Values estimated by a neural network for possibly hypothetical materials.

HgO6V2 in Ccce, #68, vanadium vacancy defect (Va(V)), under the most favorable growth conditions for the defect by ML-r2SCAN with HSE06 band edges (remark: further charges may be stable) => formation energy (EF = Eg/2) 5.21 eV
GaMn6OsTi6 in C2/m, #12, (100) surface by ML-r2SCAN => vacuum work function 3.83 eV
LaGaO3(100)/Pt3Sn(111) interface by ML-r2SCAN+rVV10 with HSE06 band edges => Schottky barrier height for electrons 2.54 eV
Al3AsTe2Se in Cm, neutral Se vacancy, Se-rich by ML-r2SCAN+rVV10 => E_form 3.01 eV
GaP/InxAl1−xP (x = 0.0625) interface, pseudomorphic on GaAs(001) by ML-HSE06 with spin–orbit coupling (remark: this method failed a lab check) => Ev(GaP) - Ev(In0.0625Al0.9375P) 0.58 eV
P-3m1 MgO2H2(0001) grown on Fd-3m Si(111), fit 2 by ML-r2SCAN+rVV10 (remark: this method failed a lab check) => interface separation energy 0.30 J/m2
amorphous indium hafnium oxide (Hf/(In+Hf) = 0.04) by ML-r2SCAN+rVV10 (remark: a learned potential made the glass) => ρ 7.02 g/cm³
NaIrSe2 in Fd-3m by ML-DD-r2SCANH with spin-orbit coupling => predicted VBM–CBM gap 1.78 eV
ZnxCd1−xSe (x = 0.5625)/InxAl1−xAs (x = 0.5) interface, pseudomorphic on InP(110) by ML-HSE06 with spin–orbit coupling (remark: this method failed a lab check) => Ev(Zn0.5625Cd0.4375Se) - Ev(In0.5Al0.5As) -0.67 eV
GeMg2SiSr2 in P4mm, #99 by ML-HSE06 => predicted VBM–CBM gap 0.32 eV
Cr(110)–1L SnO interface by ML-r2SCAN+rVV10 with HSE06 band edges (remark: this method failed a lab check) => Schottky barrier height for electrons 1.68 eV
Pm-3m SrTiO3(100) grown on P2_1/m In6S7(001) by ML-r2SCAN+rVV10 (remark: this method failed a lab check) => interface separation energy 0.67 J/m2
Be2SiC2 in P63mc, C vacancy by ML-DD-RSH-CAM (remark: further charges may be stable) => transition level ε(0/+1) measured from the VBM 1.66 eV
MoO5Sn in Cmc2_1, #36 by ML-r2SCAN+rVV10 => predicted VBM–CBM gap 2.15 eV
MgS4Zn3 in P3m1, #156, absolute temperature 300 K by ML-r2SCAN+rVV10 => κL (isotopically pure) 19.9 W/m·K
amorphous Al-Si-Sc-O-N (cation ratio Al:Si:Sc = 59:22:19, N/(N+O) = 0.5) by ML-r2SCAN+rVV10 (remark: a learned potential made the glass) => ρ 3.20 g/cm³
GaO8SmV2 in P-3m1, #164 by ML-r2SCAN => elastic shear modulus 37.5 GPa
Mg2GeO4 in Pnma, Mg and Ge on each other's sites, charge: 0 by ML-r2SCAN => formation energy of a pair of neighbouring anti-site defects 3.35 eV
amorphous As–S (41 at.% As and 59 at.% S) by ML-HSE06 (remark: a learned potential made the glass) => predicted band gap (tail states excluded) 2.68 eV
thiospinel Co2NiS4 by ML-r2SCAN => ρ(300 K) 47 μΩ-cm
crystalline MoTa/a-HfO2 interface, with 7 O/nm² at the interface by ML-r2SCAN (remark: a learned potential made the glass; this method failed a lab check) => effective work function 4.21 eV
C3Gd2Ta2 in C2/m, #12, (001) surface by ML-r2SCAN => vacuum work function 3.33 eV
O8Si3Zn2 in C2/m, #12, zinc self-interstitial (Zn(i)), under the most favorable growth conditions for the defect by ML-r2SCAN with HSE06 band edges (remark: further charges may be stable) => formation energy (EF = Eg/2) 2.46 eV
BaS4SeSnSr3 in P1, #1 by ML-HSE06 => predicted VBM–CBM gap 2.40 eV
In0.5Ga0.5As0.125P0.875/In0.75Ga0.25As0.0625P0.9375 interface, pseudomorphic on InP(001) by ML-HSE06 with spin–orbit coupling (remark: this method failed a lab check) => Ec(In0.75Ga0.25As0.0625P0.9375) - Ec(In0.5Ga0.5As0.125P0.875) -0.10 eV
CoLa2P3Rh4 in P-4m2, #115 by ML-r2SCAN => enthalpy of formation -1.06 eV atom⁻¹
Ti–Co–Nb glass (47 at.% Ti, 45 at.% Co and 8 at.% Nb) by ML-r2SCAN (remark: a learned potential made the glass) => energy of formation ΔEf -0.11 eV atom⁻¹
stack with a mixed oxide of aluminum (75%) and boron (25%) between amorphous SiO2 and amorphous HfO2 by ML-r2SCAN (remark: a learned potential made the glass; this method failed a lab check; the HfO2 is largely crystalline) => shift in threshold voltage 0.136 V
face-centered cubic Au, dilute Sb dopant by ML-r2SCAN => ΔH_sol (elemental solute reference) 0.60 eV
Ca3N4W in Pmn2_1, #31, niobium replacing tungsten (Nb(W)) by ML-HSE06 (remark: further charges may be stable) => transition level ε(-1/0) measured from the VBM 0.76 eV
Al6HgMg2S18Te3 in P4_2/mmc, #131 by ML-GW (G0W0 from r2SCAN) => predicted VBM–CBM gap 2.75 eV
Tl(0001)–1L SnS interface by ML-r2SCAN+rVV10 => rigid work of separation 0.49 J/m2